Machine-learning estimates for known or invented materials:

LaIr2 on CdS(0001) by ML-r2SCAN with HSE06 band edges (remark: this method failed a lab check) -> Schottky barrier to the conduction band -0.39 eV
Pt<sub>3</sub>Te<sub>4</sub> contact on AlGaN<sub>2</sub>(10-10) by ML-r2SCAN with HSE06 band edges (remark: this method failed a lab check) -> Schottky barrier to the conduction band 2.33 eV
Mg2Y on c-BN(001) by ML-r2SCAN with HSE06 band edges (remark: this method failed a lab check) -> Schottky barrier to the conduction band 3.22 eV
Ni3Sn4 on BP(110) by ML-r2SCAN with HSE06 band edges (remark: this method failed a lab check) -> Schottky barrier to the conduction band 1.37 eV
Ni<sub>3</sub>Sn<sub>4</sub> contact on c-BN(001) by ML-r2SCAN with HSE06 band edges (remark: this method failed a lab check) -> Schottky barrier to the conduction band 3.33 eV
YRh<sub>2</sub> contact on F-terminated diamond(110) by ML-r2SCAN with HSE06 band edges (remark: this method failed a lab check) -> Schottky barrier to the conduction band 0.80 eV
Sc<sub>3</sub>RuC<sub>4</sub> contact on O-terminated diamond(001) by ML-r2SCAN with HSE06 band edges (remark: this method failed a lab check) -> Schottky barrier to the conduction band 3.73 eV
Pd<sub>3</sub>Sn contact on ZnO(000-1) by ML-r2SCAN with HSE06 band edges (remark: this method failed a lab check) -> Schottky barrier to the conduction band 0.44 eV
YCu<sub>5</sub> contact on GaN(0001) by ML-r2SCAN with HSE06 band edges (remark: this method failed a lab check) -> Schottky barrier to the conduction band 1.20 eV
V<sub>5</sub>Si<sub>3</sub> contact on InAlP<sub>2</sub>(110) by ML-r2SCAN with HSE06 band edges (remark: this method failed a lab check) -> Schottky barrier to the conduction band 0.95 eV
Hf<sub>2</sub>Ga<sub>3</sub> contact on 4H-SiC(000-1) by ML-r2SCAN with HSE06 band edges (remark: this method failed a lab check) -> Schottky barrier to the conduction band 1.34 eV
HfNi<sub>2</sub>Ga contact on diamond(111) by ML-r2SCAN with HSE06 band edges (remark: this method failed a lab check) -> Schottky barrier to the conduction band 4.19 eV
RhPb on F-terminated diamond(001) by ML-r2SCAN with HSE06 band edges (remark: this method failed a lab check) -> Schottky barrier to the conduction band 1.20 eV
Mo<sub>3</sub>Ge contact on GaN(0001) by ML-r2SCAN with HSE06 band edges (remark: this method failed a lab check) -> Schottky barrier to the conduction band 0.96 eV
W<sub>5</sub>Si<sub>3</sub> contact on ZnO(0001) by ML-r2SCAN with HSE06 band edges (remark: this method failed a lab check) -> Schottky barrier to the conduction band -0.46 eV
TiAl<sub>3</sub> contact on F-terminated diamond(001) by ML-r2SCAN with HSE06 band edges (remark: this method failed a lab check) -> Schottky barrier to the conduction band 1.01 eV
ScIn3 on c-BN(001) by ML-r2SCAN with HSE06 band edges (remark: this method failed a lab check) -> Schottky barrier to the conduction band 2.99 eV
Ni<sub>2</sub>Ga<sub>3</sub> contact on Si(001), with segregated Sb by ML-r2SCAN with HSE06 band edges (remark: this method failed a lab check) -> Schottky barrier to the conduction band 0.39 eV
ZrGa<sub>2</sub> contact on CdSe(10-10) by ML-r2SCAN with HSE06 band edges (remark: this method failed a lab check) -> Schottky barrier to the conduction band -0.21 eV
ZrVSi on AlN(10-10) by ML-r2SCAN with HSE06 band edges (remark: this method failed a lab check) -> Schottky barrier to the conduction band 2.54 eV
NiGe on 6H-SiC(000-1) by ML-r2SCAN with HSE06 band edges (remark: this method failed a lab check) -> Schottky barrier to the conduction band 1.21 eV
ZrIr<sub>3</sub> contact on CdS(10-10) by ML-r2SCAN with HSE06 band edges (remark: this method failed a lab check) -> Schottky barrier to the conduction band 0.11 eV
NiB on Si(111) by ML-r2SCAN with HSE06 band edges (remark: this method failed a lab check) -> Schottky barrier to the conduction band 0.59 eV
RhIn contact on SiGe(001) by ML-r2SCAN with HSE06 band edges (remark: this method failed a lab check) -> Schottky barrier to the conduction band 0.78 eV
OsO2 on ZnO(000-1) by ML-r2SCAN with HSE06 band edges (remark: this method failed a lab check) -> Schottky barrier to the conduction band 1.12 eV
Pd<sub>3</sub>Pb contact on ZnO(0001) by ML-r2SCAN with HSE06 band edges (remark: this method failed a lab check) -> Schottky barrier to the conduction band 0.01 eV
Zr2Pd on AlGaAs2(110) by ML-r2SCAN with HSE06 band edges (remark: this method failed a lab check) -> Schottky barrier to the conduction band 0.70 eV
NiAl on 3C-SiC(110) by ML-r2SCAN with HSE06 band edges (remark: this method failed a lab check) -> Schottky barrier to the conduction band 0.70 eV
ZrW<sub>2</sub> contact on Si(111), with segregated Hf by ML-r2SCAN with HSE06 band edges (remark: this method failed a lab check) -> Schottky barrier to the conduction band 0.31 eV
Gd<sub>3</sub>Si<sub>5</sub> contact on Ge(110) by ML-r2SCAN with HSE06 band edges (remark: this method failed a lab check; 4f levels left out) -> Schottky barrier to the conduction band 0.49 eV
Hf<sub>5</sub>Sn<sub>3</sub> contact on β-Ga<sub>2</sub>O<sub>3</sub>(100) by ML-r2SCAN with HSE06 band edges (remark: this method failed a lab check) -> Schottky barrier to the conduction band 0.12 eV
Sc<sub>2</sub>Pt contact on SiGe(110) by ML-r2SCAN with HSE06 band edges (remark: this method failed a lab check) -> Schottky barrier to the conduction band 0.49 eV